Surrogate-model predictions

Compound	System	Functional	Remark	Result
bulk hexagonal BN	As occupying one N site as a nearest neighbour of the Na interstitial	ML-HSE06	-	complex binding energy for total charge +1 0.33 eV
monoclinic Ga2O3	one N atom in an interstitial position adjacent to Ca on the Ga sublattice	ML-estimated HSE06	shallow levels aren't counted	E(0/-1) − E_VBM 2.87 eV
4H-SiC	nearest-neighbour configuration of an extra Cu atom between lattice sites and the N_i defect	ML-predicted HSE06	-	binding energy when E_F lies at the valence band's top 0.13 eV
zircon-type ZrSiO4	La at a site normally held by Zr immediately neighbouring an extra Co atom between lattice sites	ML-estimated HSE06	shallow levels aren't counted	0/-1 ionization level above the VBM 5.63 eV
wurtzite GaN	interstitial Cr with the Ga vacancy as its nearest neighbour	surrogate HSE06	-	defect-pair binding energy for v_Ga(-1) + Cr_i(+2) → v_Ga–Cr_i(+1) 4.74 eV
diamond cubic silicon	vanadium in an interstitial position neighboring a substitutional Sb atom	ML-HSE	shallow levels aren't counted	charge-state transition level (2+/+) referenced to the VBM 0.63 eV
α-Al2O3	F on O's site next to Fe on Al's site	estimated HSE06	shallow levels aren't counted	position of the 0/-1 level above the VBM 6.82 eV
bulk 2H-MoS2	Ta on Mo's site next to Te on S's site	ML-estimated HSE06	-	binding energy for all-neutral constituents 0.23 eV